MgPo(PO4)2 (P-1); ML-r²SCAN; centre of the most intense infrared absorption band: 1027 cm⁻¹
Sb2Te2Se (R-3m); ML-r²SCAN; ε_2^inter(2 eV): 39
SnTaS4 (P3m1); ML-r2SCAN+rVV10; vibrational Helmholtz energy A_vib at 100 K: 35 meV/atom
BGeAsO (P3m1); ML-r2SCAN+rVV10 and r2SCAN; maximum shear piezoelectric charge constant: 7 pC/N